Estimates, from a fitted model

At room temperature, Si0.026Ge0.966Sn0.0077Ga0.0003 has an ML-estimated direct band-gap energy of 1.01 eV.